A fitted model's guesses for known or invented materials (not calculations)

We ran ML-DFT (r2SCAN) on Ta in Al at 550 K and found that its free energy of grain boundary segregation is -0.3 eV.
When rhodium in nickel at 650 K is calculated with ML-DFT (r2SCAN), the free energy of grain boundary segregation is -0.2 eV.
When gallium in copper at 400 K is calculated with ML-DFT (r2SCAN), the free energy of grain boundary segregation is -0.2 eV.
When tungsten in tantalum at 450 K is calculated with ML-DFT (r2SCAN), the free energy of grain boundary segregation is -0.2 eV.
When nitrogen in ruthenium at 550 K is calculated with ML-DFT (r2SCAN), the free energy of grain boundary segregation is -1.2 eV.
We ran ML-DFT (r2SCAN) on tellurium in palladium at 750 K and found that its free energy of grain boundary segregation is -0.5 eV.
When technetium in aluminum at 900 K is calculated with ML-DFT (r2SCAN), the free energy of grain boundary segregation is -0.3 eV.
When iridium in platinum at 900 K is calculated with ML-DFT (r2SCAN), the free energy of grain boundary segregation is 0.1 eV.
When bromine in copper at 550 K is calculated with ML-DFT (r2SCAN), the free energy of grain boundary segregation is -1.1 eV.
We ran ML-DFT (r2SCAN) on Tl in Cu at 500 K and found that its free energy of grain boundary segregation is -0.8 eV.
When fluorine in nickel at 650 K is calculated with ML-DFT (r2SCAN), the free energy of grain boundary segregation is -1.4 eV.
When gallium in aluminum at 900 K is calculated with ML-DFT (r2SCAN), the free energy of grain boundary segregation is -0.2 eV.
When potassium in rhodium at 600 K is calculated with ML-DFT (r2SCAN), the free energy of grain boundary segregation is -1.7 eV.
When bismuth in silver at 450 K is calculated with ML-DFT (r2SCAN), the free energy of grain boundary segregation is -0.4 eV.
We ran ML-DFT (r2SCAN) on bromine in rhodium at 900 K and found that its free energy of grain boundary segregation is -1.3 eV.
When cadmium in nickel at 900 K is calculated with ML-DFT (r2SCAN), the free energy of grain boundary segregation is -0.7 eV.